Approximate values: calculated results with some random noise added.

Method: approximate HSE06+SOC; property: conduction band offset of Al₀.₂₅Ga₀.₇₅P₀.₂₅Sb₀.₇₅ with respect to Zn₀.₃₇₅Mg₀.₆₂₅S₀.₅Te₀.₅; structure: Zn0.375Mg0.625S0.5Te0.5/Al0.25Ga0.75P0.25Sb0.75 on InP(110) (remark: this method failed a lab check: barrier for electrons); value: 0.0 eV.
In the case of the interface of β-Al₀.₇₅Ga₁.₂₅O₃ with β-AlGaO₃ on a (001) β-Ga₂O₃ substrate, the conduction band offset of β-AlGaO₃ with respect to β-Al₀.₇₅Ga₁.₂₅O₃ from approximate dielectric-dependent hybrid+SOC is about 0.2 eV.
Turning to Cd0.25Mg0.75S0.625Se0.375/Cd0.1875Mg0.8125S0.125Se0.875 on InP(001), the approximate HSE06+SOC conduction band offset of Cd₀.₁₈₇₅Mg₀.₈₁₂₅S₀.₁₂₅Se₀.₈₇₅ with respect to Cd₀.₂₅Mg₀.₇₅S₀.₆₂₅Se₀.₃₇₅ amounts to 0.09 eV.
The approximate HSE06+SOC number for the conduction band offset of In₀.₄₃₇₅Ga₀.₅₆₂₅As with respect to Al₀.₇₅Ga₀.₂₅As₀.₆₈₇₅Sb₀.₃₁₂₅ of the interface of Al₀.₇₅Ga₀.₂₅As₀.₆₈₇₅Sb₀.₃₁₂₅ with In₀.₄₃₇₅Ga₀.₅₆₂₅As on a (001) GaAs substrate is -0.59 eV.
Based on approximate HSE06+SOC, the conduction band offset of Al₀.₈₇₅Ga₀.₁₂₅As with respect to In₀.₁₈₇₅Ga₀.₈₁₂₅As₀.₇₅P₀.₂₅ for the interface of In₀.₁₈₇₅Ga₀.₈₁₂₅As₀.₇₅P₀.₂₅ with Al₀.₈₇₅Ga₀.₁₂₅As on a (001) AlAs₀.₆₈₇₅P₀.₃₁₂₅ substrate is estimated at about 0.11 eV.
According to approximate HSE06+SOC, the conduction band offset of In₀.₂₅Al₀.₁₈₇₅Ga₀.₅₆₂₅As₀.₂₅P₀.₅Sb₀.₂₅ with respect to GaAs₀.₁₈₇₅Sb₀.₈₁₂₅ for the interface of GaAs₀.₁₈₇₅Sb₀.₈₁₂₅ with In₀.₂₅Al₀.₁₈₇₅Ga₀.₅₆₂₅As₀.₂₅P₀.₅Sb₀.₂₅ on a (001) InP substrate equals about -0.21 eV.
Approximate HSE06+SOC puts the conduction band offset of Ge with respect to Si₀.₁₂₅Ge₀.₈₇₅ for the interface of Si₀.₁₂₅Ge₀.₈₇₅ with Ge on a (001) Si₀.₂₅Ge₀.₇₅ substrate at 0.01 eV.
Applied to the interface of ZnS₀.₆₈₇₅Te₀.₃₁₂₅ with GaAs on a (110) GaAs substrate (remark: this method failed a lab check: barrier for electrons), approximate HSE06+SOC gives the conduction band offset of GaAs with respect to ZnS₀.₆₈₇₅Te₀.₃₁₂₅ as about -0.10 eV.
Estimated conduction band offset of GaP₀.₅₆₂₅Sb₀.₄₃₇₅ with respect to In₀.₅₆₂₅Ga₀.₄₃₇₅P for the interface of In₀.₅₆₂₅Ga₀.₄₃₇₅P with GaP₀.₅₆₂₅Sb₀.₄₃₇₅ on a (001) GaAs substrate (approximate HSE06+SOC): about 0.04 eV.
The approximate HSE06+SOC data give the conduction band offset of In₀.₁₂₅Al₀.₃₇₅Ga₀.₅As with respect to In₀.₁₈₇₅Ga₀.₈₁₂₅As₀.₉₃₇₅P₀.₀₆₂₅ for the interface of In₀.₁₈₇₅Ga₀.₈₁₂₅As₀.₉₃₇₅P₀.₀₆₂₅ with In₀.₁₂₅Al₀.₃₇₅Ga₀.₅As on a (001) GaAs substrate as about 0.00 eV.
We consider the interface of GaAs₀.₅₆₂₅Sb₀.₄₃₇₅ with In₀.₆₈₇₅Ga₀.₃₁₂₅As on a (110) InP substrate, for which the approximate HSE06+SOC conduction band offset of In₀.₆₈₇₅Ga₀.₃₁₂₅As with respect to GaAs₀.₅₆₂₅Sb₀.₄₃₇₅ is about -0.39 eV.
For the interface of In₀.₈₁₂₅Al₀.₁₈₇₅Sb with In₀.₈₇₅Al₀.₀₆₂₅Ga₀.₀₆₂₅Sb on a (001) InSb substrate, the approximate HSE06+SOC conduction band offset of In₀.₈₇₅Al₀.₀₆₂₅Ga₀.₀₆₂₅Sb with respect to In₀.₈₁₂₅Al₀.₁₈₇₅Sb is -0.1 eV.
Question: For the interface of In₀.₁₈₇₅Ga₀.₈₁₂₅As₀.₇₅Sb₀.₂₅ with CdS on a (110) InP substrate (remark: this method failed a lab check: barrier for electrons), what is the conduction band offset of CdS with respect to In₀.₁₈₇₅Ga₀.₈₁₂₅As₀.₇₅Sb₀.₂₅ in approximate HSE06+SOC? Answer: about -0.3 eV.
Modelling Si0.21875Ge0.78125/Si0.59375Ge0.40625 on Ge(001) with approximate HSE06+SOC, one finds that the conduction band offset of Si₀.₅₉₃₇₅Ge₀.₄₀₆₂₅ with respect to Si₀.₂₁₈₇₅Ge₀.₇₈₁₂₅ is about -0.38 eV.
Note that the approximate HSE06+SOC conduction band offset of Al₀.₆₂₅Ga₀.₃₇₅As with respect to In₀.₁₈₇₅Al₀.₆₂₅Ga₀.₁₈₇₅As for the interface of In₀.₁₈₇₅Al₀.₆₂₅Ga₀.₁₈₇₅As with Al₀.₆₂₅Ga₀.₃₇₅As on a (001) GaAs substrate is -0.05 eV.
